Estimated by a model fitted to DFT

| formula | method | remark | work of separation [J/m^2] |
|---|---|---|---|
| CrB-type TaB(010) on anti-ThCr2Si2-type Gd2BiO2(103) | surrogate r2SCAN+rVV10 | - | 2.82 |
| orthorhombic PdSi(101) on orthorhombic Sr2Sn(001) | surrogate r2SCAN+rVV10 | this method failed a lab check: work of separation | 1.67 |
| cubic FeCo(110) on orthorhombic CaB2O4(001) | surrogate r2SCAN+rVV10 | this method failed a lab check: work of separation | 0.8 |
| cubic CeO2(111) on trigonal MgAl2C2(0001) | surrogate r2SCAN+rVV10 | - | 1.61 |